# Neural-network predictions for real and hypothetical materials (not calculations)

When P42/mnm IrO2(100) on P4/nmm ThOS(001) is calculated with ML-r2SCAN+rVV10 (remark: this method failed a lab check), the interfacial work of separation is 1.69 J m-2.
When R-3c CaCO3(10-14) on P-3m1 HfS2(0001) is calculated with ML-r2SCAN+rVV10 (remark: this method failed a lab check), the interfacial work of separation is 0.28 J m-2.
When ZnSe(100) (F-43m) deposited on CuI(10-10) (P63mc) is calculated with ML-r2SCAN+rVV10 (remark: this method failed a lab check), the interfacial work of separation is 0.62 J m-2.
When ZnGa2O4(111) (Fd-3m) deposited on YCuO2(10-10) (P63/mmc) is calculated with ML-r2SCAN+rVV10 (remark: this method failed a lab check), the interfacial work of separation is 1.76 J m-2.